Neural-network predictions for real and hypothetical materials.

1. barium calcium carbonate (space group #11), oxygen-site fluorine: ML-HSE (remark: further charges may be stable) (+/0) thermodynamic transition level above the valence band edge 3.48 eV
2. Dy₂MgAl₁₀Cu₁₄ (space group #148): ML-r²SCAN (remark: without LO-TO splitting) highest phonon wavenumber at q = 0 (without LO–TO splitting) 372 cm⁻¹
3. IrO₂/3C-SiC(100) interface: ML-r2SCAN with HSE06 band edges (remark: this method failed a lab check) n-type barrier height 0.62 eV
4. amorphous 70.8MgO–25SiO₂–4.2Al₂O₃ (mol%): ML-HSE (remark: a learned potential made the glass) estimated band gap including tail states 4.95 eV
5. amorphous S30Si26Se37Te7: ML-r2SCAN with HSE06's shift (remark: a learned potential made the glass; this method failed a lab check) estimated Eg (Tauc) 2.05 eV
6. ScIn₃Se₆ (space group #11): ML-HSE estimated band gap Eg 1.06 eV
7. Ag₂MgSnTe₃Se (space group #8), absolute temperature 300 K: ML-r2SCAN+rVV10 phonon thermal conductivity of the isotopically pure crystal 0.79 W/m·K
8. BiO (space group C2/m), (10-1) surface: ML-r²SCAN work function φ 3.65 eV
9. La₅MgIn₆ (space group #71): ML-r²SCAN bulk modulus K 48.9 GPa
10. amorphous BaO/InGaAs₂: ML-r2SCAN with hybrid band edges (remark: a learned potential made the glass; this method failed a lab check) CBO (insulator relative to the semiconductor) 1.76 eV
11. amorphous Zr42Si25Lu17Mn16 oxide: ML-r2SCAN+rVV10 (remark: a learned potential made the glass) modulus of elasticity 97 GPa
12. GeSeS (space group #14), germanium-site aluminum: ML-r2SCAN+rVV10 with HSE06 band edges (remark: further charges may be stable) (0/-) thermodynamic transition level above the valence band edge 0.71 eV
13. Hf₁₂Mg₄Zn₅Os₂ (space group #10): ML-r²SCAN free-carrier plasma frequency 2.04 eV
14. Ti₅Ru₄ (space group #164), ruthenium interstitial migration, path: the easiest: ML-r2SCAN on a learned potential's paths E_mig 0.72 eV
15. orthorhombic GeF₂(101) covered by cubic TiRe(100): ML-r2SCAN+rVV10 (remark: this method failed a lab check) separation work 2.83 J/m^2
16. Nb₂Ru₂BiAs (space group #6): ML-r²SCAN estimated band gap Eg 0.54 eV